Task: estimate the ML-r²SCAN+rVV10 result for SrPtBr6 (space group C2/c).
Answer: hole mass 3.2 m_e

Q: What does ML-DFT-r2SCAN give for Sc2MoO6 (space group Cmme)?
A: The hole mass is 1.7 m_e.

Q: What does ML-r²SCAN+rVV10 give for C12H14Pb2NiO4 (space group P21/c)?
A: The hole mass is 4 m_e.

Task: estimate the ML-r²SCAN+rVV10 result for Cs8Te3Se9 (space group R3c).
Answer: hole mass 9 m_e

Q: What does ML-r²SCAN+rVV10 give for (BrH4)2NiCl4·2H2O (space group P42/mnm)?
A: The hole mass is 5 m_e.

Q: What does ML-HSE06 with spin-orbit coupling where it matters, averaged at 300 K give for Ta2NpSe10 (space group I-43m)?
A: The mean hole mass in HSE06 is 3.2 mₑ.

Task: estimate the ML-r²SCAN+rVV10 result for Rb2Li3CuSbAs (space group C2/c).
Answer: hole mass 0.7 m_e

Task: estimate the ML-r²SCAN+rVV10 result for Rb3AuTe2 (space group R-3c).
Answer: hole mass 5 m_e

Q: What does ML-r²SCAN+rVV10 give for C10H12I4N2Pb (space group P21/c)?
A: The hole mass is 0.6 m_e.

Q: What does ML-DFT-r2SCAN give for Ta2Nb2CoSnO12 (space group P321)?
A: The hole mass is 4 m_e.

Task: estimate the ML-DFT-r2SCAN result for Hf2Zr2TiPb5O15 (space group P-3).
Answer: hole mass 1.0 m_e

Q: What does ML-DFT-r2SCAN give for Cs2K4Zn3Pd3F18 (space group Fm-3m)?
A: The hole mass is 1.8 m_e.

Task: estimate the ML-r²SCAN+rVV10 result for TiTeO3F2 (space group P21/m).
Answer: hole mass 2.6 m_e

Q: What does ML-r²SCAN+U give for Li6MnAl6Ni3O16 (space group Cmmm)?
A: The hole mass is 9 m_e.

Task: estimate the ML-r²SCAN+rVV10 result for C7H5CdN3S2 (space group P21/c).
Answer: hole mass 5 m_e

Task: estimate the ML-r²SCAN+U result for In4Ga6Fe5Cl45 (space group Cc).
Answer: hole mass 18 m_e

Task: estimate the ML-r²SCAN+U result for Cs4MnGeO6 (space group P4/mmm).
Answer: hole mass 5 m_e

Q: What does ML-DFT-r2SCAN give for Li3CaVN3 (space group R-3)?
A: The hole mass is 8 m_e.

Task: estimate the ML-DFT-r2SCAN result for BiMg2O2(PO4) (space group Pnma).
Answer: hole mass 3 m_e

Q: What does ML-r²SCAN+rVV10 give for KRbBi2Br8 (space group Cccm)?
A: The hole mass is 1.9 m_e.

Task: estimate the ML-HSE06 + spin-orbit coupling result for Mg4BeSi5F30 (space group P-1).
Answer: hole mass 18 m_e

Q: What does ML-r²SCAN+rVV10 give for KBa7Bi3Te3 (space group R3)?
A: The hole mass is 1.1 m_e.

Q: What does ML-r²SCAN+rVV10 give for TlPO2F2 (space group Cmcm)?
A: The hole mass is 1.8 m_e.

Task: estimate the ML-r²SCAN+U result for TiMnGe2O6 (space group P-1).
Answer: hole mass 7 m_e